Predictions of a model fitted to DFT for materials that may not exist (not calculations):

[ML-r2SCAN+U] hexagonal YFeO3 (P63cm) (remark: without LO-TO splitting): highest zone-center phonon frequency = 701 cm⁻¹